At the ML-HSE06 level, Al2CaO4 (C2, no. 5) shows an ε∞ of 2.69. According to ML-r2SCAN, CuTlCsCl4 (P2_1/m, no. 11) has a high-frequency dielectric constant ε∞ (r2SCAN) of 3.82. According to ML-HSE06, Rb3CoO3 (P63/m) has an ε∞ of 2.89. According to ML-HSE06, ScYP2O8 (Pmm2, no. 25) has an ε∞ of 3.01. According to ML-HSE06, VGaO3 (P-1, no. 2) has an ε∞ of 4.39. According to ML-HSE06, CaNdSbO (P4/nmm, no. 129) has an ε∞ of 8.7. At the ML-r2SCAN and r2SCAN+rVV10 level, Tl8As8SeS7 (C2, no. 5) shows an ε∞ of 10.2. At the ML-HSE06 level, Cu2MnSnTeSe3 (Cm) shows an ε∞ of 9.1. According to ML-r2SCAN, Fe3Nb4TmBa8O24 (Pc, no. 7) has an ε∞ of 5.19. According to ML-r2SCAN and r2SCAN+rVV10, GaHo3S6 (I4_1/a, no. 88) has an ε∞ of 6.55. At the ML-r2SCAN level, TlZrMg2Ca2CsTe7 (Cc, no. 9) shows an ε∞ of 6.54. At the ML-r2SCAN level, NbHf5Ba5NaO18 (Pmmm, no. 47) shows an ε∞ of 4.49. According to ML-r2SCAN, RaNaBi3O6 (R3m) has an ε∞ of 4.95. At the ML-r2SCAN level, CrAgKO4 (P2_1/m, no. 11) shows an ε∞ of 3.64. According to ML-r2SCAN and HSE06, Nb6Li5KO12 (P31m, no. 157) has an ε∞ of 6.77. According to ML-HSE06, SbIn3S6 (P2_1/m, no. 11) has an ε∞ of 7.80. According to ML-r2SCAN, Ir6Cu3LaBa3O21 (P-1, no. 2) has an ε∞ of 14.6. According to ML-HSE06, Si16O31 (C2, no. 5) has an ε∞ of 2.24. According to ML-HSE06, Al3LuO6 (Pbca, no. 61) has an ε∞ of 3.25. According to ML-r2SCAN, WSnNaRb4O3F9 (C2/c, no. 15) has an ε∞ of 2.29. At the ML-r2SCAN level, Ca3TiN3 (Cmcm) shows a high-frequency dielectric constant ε∞ (r2SCAN) of 7.53. According to ML-r2SCAN+U and HSE06, VMnNaO4 (Pnma, no. 62) has an ε∞ of 3.72. According to ML-HSE06, on the structure from r2SCAN+rVV10, MnHg4Te5 (I-4, no. 82) has an ε∞ of 10.8. At the ML-HSE06 level, Ba2CoP2O8 (P-1, no. 2) shows an ε∞ of 2.76.